Machine-learning estimates, not calculations

When the 1NN complex of the B_In substitutional defect with one N atom in place of a host O atom in crystalline InGaZnO4, with Ga and Zn ordered in rows is calculated with surrogate HSE06 (remark: shallow levels aren't counted), the E(0/-1) − E_VBM is 2.13 eV.
When one H atom in an interstitial position in the first coordination shell of the Fe_Al substitutional defect in corundum (Al2O3) is calculated with surrogate HSE06 (remark: shallow levels aren't counted), the ε(+1/0) above the valence band maximum is 3.22 eV.
We ran estimated HSE06 on a P vacancy beside Nb replacing an In atom in zinc-blende InP in F-43m (remark: shallow levels aren't counted) and found that its ε(+3/+2) referenced to the valence band edge is 0.21 eV.
When the first-neighbour pair formed by H substituting for C and Sn substituting for C in diamond (C) is calculated with ML-estimated HSE06 (remark: shallow levels aren't counted), the thermodynamic charge transition level (+1/0) from the valence band is 0.23 eV.
When one Cr atom in an interstitial position paired with Sn on the Ga sublattice at nearest-neighbour distance in wurtzite GaN in P63mc is calculated with surrogate HSE06 (remark: shallow levels aren't counted), the +1/0 charge-state transition energy above the VBM is 3.19 eV.
When a single Fe interstitial next to one Mo atom in place of a host Hf atom in monoclinic HfO2 is calculated with estimated HSE06 (remark: shallow levels aren't counted), the transition level above valence band (+3/+2) is 2.19 eV.
We ran estimated HSE06 on the 1NN complex of Zr at a site normally held by Y with Cu at a site normally held by Y in cubic Y2O3 in Ia-3 (remark: shallow levels aren't counted) and found that its 0/-1 level relative to the VBM is 2.33 eV.
When As on O's site next to a vacancy of O in zircon (ZrSiO4) is calculated with surrogate HSE06 (remark: shallow levels aren't counted), the +7/+5 level relative to the VBM is 0.46 eV.